Li2PbGeTe4 in I-42m
functional: ML-r2SCAN+rVV10 shifted to the HSE06 gap
Δn at 589 nm: 0.35

Rb2BaOsO6 in P-6m2
functional: ML-r2SCAN shifted to the HSE06 gap
Δn at 589 nm: 0.042

ClH₁₂Hf₃NaO₈P₂ in C2/c
functional: ML-r2SCAN+rVV10 shifted to the HSE06 gap
Δn at 589 nm: 0.052

Ag₂BiF₁₀NaSnSr in P2₁/m
functional: ML-r2SCAN shifted to the HSE06 gap
Δn at 589 nm: 0.028

CrO₆SbSr in Pnnm
functional: ML-r2SCAN+U shifted to the HSE06 gap
Δn at 589 nm: 0.215

AgNaBa2(BO3)2 in C2/m
functional: ML-r2SCAN shifted to the HSE06 gap
Δn at 589 nm: 0.066

Cs3GaSe3 in C2/m
functional: ML-r2SCAN+rVV10 shifted to the HSE06 gap
Δn at 589 nm: 0.099

As₃BiO₁₂PRb in I4̄
functional: ML-r2SCAN shifted to the HSE06 gap with spin–orbit coupling
Δn at 589 nm: 0.0241